| formula | symmetry | system | theory | remark | result |
|---|---|---|---|---|---|
| Si0.75Ge0.25/Si0.03125Ge0.96875 on Si(110) | - | - | ML-HSE06 with spin–orbit coupling | this method failed a lab check | electron barrier from the first layer into the second 0.10 eV |
| InTa3N6 | C2/m, No. 12 | Tc replacing Ta | ML-r2SCAN with HSE06 band edges | further charges may be stable | transition level above valence band (+1/0) 1.19 eV |
| TiSb on top of HfO2 | - | - | ML-r2SCAN | a learned potential made the glass; this method failed a lab check | effective work function 3.81 eV |
| ZrxTi1−xO2 (x = 0.9) gate dielectric on monolayer WS2 | - | - | ML-r2SCAN with hybrid band edges | a learned potential made the glass; this method failed a lab check | electron barrier 1.21 eV |